Approximate values from a learned model for possibly hypothetical materials

[ML-RPBE] Ni2BeAl [P4/mmm, #123], (101) surface plane: OH adsorption energy (RPBE) = -0.79 eV
[ML-RPBE] Sc5GeTe4 [I4/m, #87], (310) surface plane: hydrogen adsorption energy calculated with the RPBE functional = 0.10 eV
[ML-r2SCAN] ZrTiNb2Al3 [R-3m, #166], (11-26) surface plane: E_ads(H) from r2SCAN = -1.19 eV
[ML-RPBE] TiNi5Sb [P4/mmm], (110) surface: nitrogen adsorption energy calculated with the RPBE functional = -0.59 eV
[ML-BEEF-vdW, on RPBE's structures] Cu2IrAl [P63/mmc, #194], (10-11) surface plane: BEEF-vdW carbon adsorption energy E_ads = 2.70 eV
[an ML model of the study of adsorption in HSE06 (starting from r2SCAN+rVV10's structures)] gold monochloride [I41/amd, #141], (100) surface plane: energy of adsorption of CO from the Heyd–Scuseria–Ernzerhof (HSE06) functional = -0.43 eV
[an ML model of the study of adsorption in HSE06+D4 (starting from r2SCAN's structures)] boron [I-43m, #217], (310) surface plane: energy of adsorption of chlorine from D4-corrected HSE06 = -2.64 eV
[ML-RPBE] La7SbSe5 [Cmcm], (151) surface: hydrogen adsorption energy calculated with the RPBE functional = -0.84 eV
[ML-RPBE] SmPd2Al2 [I4/mmm], (213) surface: oxygen adsorption energy calculated with the RPBE functional = -2.08 eV
[an ML model of the study of adsorption in HSE06+D4 (starting from r2SCAN's structures)] Mg4Au7Al10 [P-3], (10-11) surface: E_ads of CO (HSE06+D4) = -0.77 eV
[ML-RPBE] Co6Al19 [C2/m, #12], (112) surface plane: oxygen adsorption energy calculated with the RPBE functional = -1.53 eV
[ML-r2SCAN] La2Pd4Zn3Al [P-4m2, #115], (201) surface plane: ΔE_ads(NH3) at the r²SCAN level = -0.91 eV
[ML-RPBE] Mg2CrTaN4 [P2/m, #10], (10-2) surface plane: oxygen adsorption energy calculated with the RPBE functional = 0.67 eV
[ML-r2SCAN] ZrTiSbAs [P63mc], (10-13) surface: ΔE_ads(NH2) at the r²SCAN level = -1.68 eV
[ML-r2SCAN] MoRh3 [P-6m2, #187], (0001) surface plane: ΔE_ads(OOH) at the r²SCAN level = 3.15 eV
[ML-RPBE] YScZn4 [P6/mmm, #191], (20-21) surface plane: CO adsorption energy (RPBE) = -1.27 eV
[ML-RPBE] FeSc [P4/mmm, #123], (101) surface plane: hydrogen adsorption energy calculated with the RPBE functional = -0.77 eV
[ML-RPBE] SrNiC [P4/nmm, #129], (101) surface plane: carbon adsorption energy calculated with the RPBE functional = 2.65 eV
[ML-r2SCAN] Ba2Au7Zn12 [P-3, #147], (0001) surface plane: E_ads(H) from r2SCAN = 0.02 eV
[an ML model of the study of adsorption in HSE06+D4 (starting from r2SCAN's structures)] Ta3VC2As2 [P3m1, #156], (0001) surface plane: E_ads of CO (HSE06+D4) = -1.91 eV
[an ML model of the study of adsorption in HSE06+D4 (starting from r2SCAN's structures)] Cr8TeSe3 [F222, #22], (021) surface plane: energy of adsorption of hydrogen from D4-corrected HSE06 = -0.60 eV
[an ML model of the study of adsorption in HSE06 (starting from r2SCAN's structures)] thallium antimony telluride [R-3m, #166], (0001) surface plane: adsorption energy E_ads of H at the HSE06 level = 0.96 eV
[an ML model of the study of adsorption in HSE06+D4 (starting from r2SCAN's structures)] Nd5Ir3 [I4/mcm, #140], (105) surface plane: energy of adsorption of hydrogen from D4-corrected HSE06 = -0.99 eV
[an ML model of the study of adsorption in HSE06 (starting from r2SCAN's structures)] Fe7Mo [Im-3m], (321) surface: energy of adsorption of CO from the Heyd–Scuseria–Ernzerhof (HSE06) functional = -2.12 eV
[an ML model of the study of adsorption in HSE06+D4 (starting from r2SCAN's structures)] HfTi3Zn8 [P3m1], (0001) surface: energy of adsorption of oxygen from D4-corrected HSE06 = -2.10 eV
[ML-RPBE] Li2CaN [P1, #1], (1-10) surface plane: oxygen adsorption energy calculated with the RPBE functional = -2.10 eV
[ML-r2SCAN] copper(II) telluride [R-3m, #166], (0001) surface plane: E_ads(Cl) from r2SCAN = 0.57 eV
[an ML model of the study of adsorption in HSE06+D4 (starting from r2SCAN's structures)] PdCu3 [Pm-3m], (110) surface: E_ads of NH3 (HSE06+D4) = -0.86 eV
[ML-RPBE] CaLuZn2 [P4/mmm, #123], (110) surface plane: hydrogen adsorption energy calculated with the RPBE functional = -0.51 eV
[ML-RPBE] W3Zn11 [Immm, #71], (105) surface plane: OH adsorption energy (RPBE) = -0.65 eV
[an ML model of the study of adsorption in HSE06+D4 (starting from r2SCAN's structures)] Y5GeTe4 [I4/m, #87], (001) surface plane: energy of adsorption of hydrogen from D4-corrected HSE06 = -0.05 eV
[ML-r2SCAN] Mg4Sb2O9 [P-3c1, #165], (0001) surface plane: E_ads(H) from r2SCAN = 1.02 eV